At the ML-RPBE level, the ThIn$_8$N$_9$ (110) surface (space group I4/mmm) shows a ΔE_O (RPBE) of 0.98 eV.